According to ML-r²SCAN, C26H24N6O8 (space group P-1) has a r2SCAN high-frequency relative permittivity of 3.05. At the ML-r²SCAN level, orthorhombic Y4Au3Al (space group Pmm2) shows a bulk modulus K of 81 GPa. At the ML-r2SCAN+rVV10 level, a (10-10) slab of hexagonal Fe6IrSb2 (space group P-62m) shows a surface energy σ of 1.15 J/m2. At the ML-r2SCAN+rVV10 with HSE06 band edges level, monolayer PbI2 on Tl(10-10) (remark: this method failed a lab check) shows an electron barrier height of -0.39 eV. According to ML-r2SCAN+rVV10, amorphous Bi2O3-BaO-ZrO2 (31.2 mol% BaO and 27 mol% ZrO2, balance Bi2O3) (remark: a learned potential made the glass) has a density (d) of 6.92 g/cm³. According to ML-r2SCAN+rVV10, triclinic W7Se10S12 (space group P1) has a predicted energy gap of 1.45 eV. At the ML-r2SCAN+rVV10 level, a (100) slab of cubic PtBi2 (space group Pa-3) shows a work function of 4.26 eV. According to ML-r²SCAN, CuAl8 (space group P63/mmc) has a predicted energy gap of 0.00 eV. According to ML-r²SCAN, cubic LiSr4B3P6 (space group Im-3m) has an effective mass of electrons of 0.65 mₑ. At the ML-r2SCAN+rVV10 level, the (10-10) surface of (H3O)2GeF6 (space group P321) shows an ionization potential (IP) of 9.68 eV. At the ML-r²SCAN level, ScRu on O-terminated diamond(111) shows an interfacial energy per unit area (γ_int) of -5.90 J/m2. According to ML-r²SCAN, a (012) slab of monoclinic MgSi (space group P2_1/m) has a work function of 3.94 eV. At the ML-r²SCAN level, a single Cu ↔ Ga site swap in tetragonal Ba3Ga6Fe4Cu2 (space group I4/mmm) (charge: 0) shows a ΔE for site exchange of a nearby atom pair of 0.22 eV. At the ML-r²SCAN level, monoclinic Tm5NiPb3 (space group C2/c) shows an enthalpy of formation of -0.62 eV atom⁻¹. At the ML-r²SCAN level, the (20-1) surface of RuSiB (space group C2/m) shows a work function of 5.01 eV. According to ML-r²SCAN, rhombohedral BaSrPt2Sn4 (space group R-3m) has a predicted energy gap of 0.00 eV.